## BaLaFe$_2$O$_5$ [Pmma]
ML-r²SCAN results
largest atom-resolved magnetic moment: 3.59 μ_B

## LiFe$_4$B [P6/mmm]
ML-r²SCAN results
largest atom-resolved magnetic moment: 2.77 μ_B

## Ru$_5$Mn$_4$Br$_6$Ge$_3$O$_{24}$ [C2/m]
ML-r²SCAN results
largest atom-resolved magnetic moment: 3.79 μ_B

## Mn3V3PtO12 [P-1]
ML-r2SCAN+U results
largest atom-resolved magnetic moment: 4.2 μ_B